Estimated by a model fitted to DFT

Within estimated r2SCAN+rVV10, the Sr (111)/N-terminated Ta$_2$N (11−21) interface (remark: this method has passed no lab check, and failed one on pairs that react) is found to have a work of separation of 1.64 J/m².
Within estimated r2SCAN+rVV10, C2/m TiO(20-1) on Pbcn FeAl3Si2(001) is found to have a work of separation of 2.21 J/m².